crystal	space group	theory	result
SnBe2SiP4	I-4	ML-r2SCAN shifted to the HSE06 gap	refractive index perpendicular to the c axis at 589 nm 3.3
Zn3Fe	P6_3/mmc	ML-DFT (r2SCAN)	resistivity–mean free path product along the worst axis 18 ×10⁻¹⁶ Ω m²
Mg5Y4Ca	P4/mmm	ML-DFT (r2SCAN)	C44 41 GPa
UCr2O6	P4_2/mnm	ML-r2SCAN+U shifted to the HSE06 gap	maximum theoretical PV efficiency for a 0.5-micrometer-thick absorber (direct absorption only) 4 %
Ga4Pd3WCa2	P-4m2	ML-DFT (r2SCAN)	ε_2^inter(0.5 eV) 70
K2S5	Pnma	ML-DFT (r2SCAN)	hole polaron stabilization energy 83 meV
Nd2O3 (0001) (P-3m1)/LaAsTe (001) (Pnma) interface	-	ML-r2SCAN+rVV10	d_min (film–substrate) 2.3 angstrom
ReLiNa4O6	Pn-3m	ML-DFT (r2SCAN)	energy separation between the two highest valence bands 0.00 eV